SrY2Ga6 in P6/mmm, (11-26) surface by ML-r2SCAN meta-GGA → E_surf 1.1 J/m²